Machine-learning estimates for possibly hypothetical materials:

compound & symmetry & case & functional & remark & result \\
\hline
Si0.875Ge0.03125Sn0.09375/Sn heterojunction, (001) orientation, at the in-plane lattice constant of Si0.875Ge0.125 & - & - & ML-HSE06 + SOC & this method failed a lab check & VBM of Si0.875Ge0.03125Sn0.09375 relative to Sn -0.73 eV \\
monoclinic NiNbZrP(11-1) slab & P2_1/m & - & ML-r²SCAN & - & WF 3.94 eV \\
tetragonal In2NiIr2 & I-4m2 & - & ML-r²SCAN & - & free-carrier plasma frequency 3.77 eV \\
orthorhombic CdBeTe2 & Pmc2_1 & tellurium interstitial migration, path: the easiest & ML-HSE06 on a learned potential's paths & - & diffusion barrier 0.21 eV \\
cubic CsCl(110)/cubic MgSe(100) junction & - & - & ML-r2SCAN+rVV10 with HSE06 band edges & - & VBM of CsCl relative to MgSe -2.81 eV \\
monoclinic LiPtSO5H & P2_1/c & - & ML-r2SCAN+U & - & bulk modulus 48.5 GPa \\
trigonal Rh10In2Zn3Sc15 & P3m1 & - & ML-r²SCAN & - & predicted band gap 0.00 eV \\
tetragonal IrGaPt2 & P4/mmm & - & ML-r²SCAN & - & free-carrier plasma frequency 5.28 eV \\
rhombohedral Sc2SbAs & R-3m & antimony–scandium anti-site defect pair, charge: 0 & ML-r²SCAN & - & formation energy of a close antisite pair 6.17 eV \\
monoclinic Ti3Mg2O8(111) slab & C2/m & from the bulk band edges & ML-r²SCAN & - & ionization potential (IP) 7.46 eV \\
BaHfxSn1−xO3 (x = 0.5)/PbZrO3 heterojunction, (001) orientation, at the in-plane lattice constant of PbSnO3 & - & - & an ML model of a dielectric-dependent hybrid + SOC & this method failed a lab check & VBM of BaHf0.5Sn0.5O3 relative to PbZrO3 -1.35 eV \\
crystalline Ti3ZrC4 on amorphous HfO2 & - & - & ML-r²SCAN & a learned potential made the glass & ideal work of separation with unrelaxed surfaces 1.83 J m⁻² \\
monoclinic Pb5Bi17O43Au5 & Cm & - & ML-r²SCAN & - & hole mass 5.5 m_0 \\
non-crystalline titanium potassium zirconium silicon oxynitride (K/(Ti+K+Zr+Si) = 0.23, Zr/(Ti+K+Zr+Si) = 0.15, Si/(Ti+K+Zr+Si) = 0.1, N/(N+O) = 0.25) & - & - & ML-r2SCAN+rVV10 & a learned potential made the glass & density 3.88 g/cm³ \\
monoclinic V2Al4NbO13(10-1) slab & C2/m & from the bulk band edges & ML-HSE06 & - & ionization potential (IP) 7.39 eV \\
orthorhombic SiOF2 & Pnna & - & ML-r2SCAN+rVV10 & - & hole mass 8.3 m_0 \\
triclinic WCaLa2O6 & P-1 & - & ML-r2SCAN+U & - & electron band mass 3.9 m_0 \\
β-(AlxGa1−x)2O3 (x = 0.375)/β-(AlxGa1−x)2O3 (x = 0.75) heterojunction, (001) orientation, at the in-plane lattice constant of β-Ga2O3 & - & - & an ML model of a dielectric-dependent hybrid + SOC & this method failed a lab check & CBM of β-Al1.5Ga0.5O3 relative to β-Al0.75Ga1.25O3 0.64 eV \\
Bi3Cu on amorphous HfO2 & - & - & ML-r²SCAN & a learned potential made the glass; this method failed a lab check & effective work function (EWF) 4.43 eV \\
monoclinic Rb2Be(SO4)2·2H2O(010) slab & P2_1/c & - & ML-r²SCAN & - & ionization potential (IP) 6.82 eV \\
double-layer TeV2 & - & - & ML-r2SCAN+rVV10 & this method failed a lab check & work of separation 0.421 J m⁻² \\
tetragonal Sr3As2 & I-42d & - & ML-r2SCAN+rVV10 & - & hole mass 0.81 m_0 \\
Ca6Y5Ga3Cu2Se19 & P21 & - & ML-r2SCAN+rVV10 & - & average lattice thermal conductivity κL at room temperature without isotope scattering (Boltzmann transport equation, r2SCAN) 0.66 W m⁻¹ K⁻¹ \\
Fm-3m Au(110) on F-43m GaSb(110) & - & - & ML-r2SCAN+rVV10 with HSE06 band edges & this method failed a lab check & Schottky barrier to the conduction band 0.53 eV \\